Surrogate-model predictions

According to ML-HSE06, a complex of substitutional lithium on the titanium sublattice and zirconium replacing a titanium atom in rutile TiO2 has a binding energy of the complex formed via Li_Ti(-1) + Zr_Ti(0) → Li_Ti–Zr_Ti(-1) of 0 eV. At the ML-predicted HSE06 level, the first-neighbour pair formed by the Mn-on-Ga substitution and a single C atom replacing As in zinc-blende GaAs shows a binding energy (positive if they attract) (C_As(-1) + Mn_Ga(-1) → C_As–Mn_Ga(-2)) of -0.36 eV. At the ML-predicted HSE06 level, a chromium interstitial beside a missing oxygen atom in monoclinic HfO2 (space group P21/c) shows a binding energy (attraction positive) for v_O(0) + Cr_i(-1) → v_O–Cr_i(-1) of 1.36 eV. According to estimated HSE06, the In monovacancy with Be substituting for Ga as its nearest neighbour in crystalline InGaZnO4, with Ga and Zn ordered in rows has a complex binding energy, Be_Ga(0) + v_In(0) → Be_Ga–v_In(0) of 0.7 eV. At the surrogate HSE06 level, Fe on Al's site next to interstitial Be in wurtzite AlN shows a binding energy (positive if they attract) (Fermi level at the valence band's top) of -0.21 eV. At the surrogate HSE06 level, the nearest-neighbour pair of substitutional Bi on the Ge site and an interstitial Fe atom in diamond-cubic Ge shows a binding energy (positive if they attract) (between neutral defects) of 0.05 eV. According to surrogate HSE06, Si in place of one C atom paired with a Fe_i interstitial in C (space group Fd-3m) has a binding energy, neutral complex from neutral partners of 0.38 eV. At the ML-estimated HSE06 level, the nearest-neighbour pair of Cu occupying one Hf site and substitutional Ag on the Hf site in HfZrO4 (space group Pc) (an ordered alloy) shows a complex binding energy, Ag_Hf(-3) + Cu_Hf(-3) → Ag_Hf–Cu_Hf(-6) of -0.86 eV. At the surrogate HSE06 level, F on O's site next to Mn on Ga's site in monoclinic Ga2O3 shows a fixed-charge binding energy (q = 0) of 0.63 eV. At the ML-predicted HSE06 level, a Ga atom occupying a Sn site beside Ca replacing a Sn atom in rutile SnO2 shows a binding energy of the -2 complex of 0.2 eV. At the ML-HSE06 level, the Cr interstitial immediately neighbouring Li at an interstitial site in wurtzite ZnO shows a binding energy (positive if they attract) (Cr_i(0) + Li_i(+1) → Cr_i–Li_i(+1)) of 0.27 eV. According to surrogate HSE06, substitutional tin on the gallium sublattice next to a N_i interstitial in wurtzite GaN has a binding energy of the complex formed via Sn_Ga(+1) + N_i(0) → Sn_Ga–N_i(+1) of -0.13 eV.